Learned estimates of DFT results for possibly hypothetical materials (not calculations):

When single-layer PdSe$_{2}$/TaSe$_{2}$ is calculated with ML-r2SCAN+rVV10 with HSE06 band edges (remark: this method failed a lab check), the Schottky barrier Φ$_{n}$ is 1.7 eV.